Properties predicted by machine learning for possibly hypothetical materials

ML-r2SCAN meta-GGA gives a-Si$_{0.54}$Al$_{0.35}$Sc$_{0.11}$O$_{1.541}$N$_{0.152}$ (remark: a learned potential made the glass) an estimated gap with tail states of 3.66 eV.
ML-r2SCAN+rVV10 with HSE06 band edges gives the Ni(111)/single-layer WSSe (Se side down) junction (remark: this method failed a lab check) an electron barrier of 0.95 eV.
ML-HSE06 hybrid DFT gives OsVN (osmium vanadium nitride) (space group F-43m, No. 216) an estimated band gap of 0.00 eV.
ML-r2SCAN+rVV10, from the Fermi surface predicts that HgInP$_{2}$ (mercury indium phosphide) (space group P-4m2, No. 115) has a mean plasma frequency of 4.07 eV.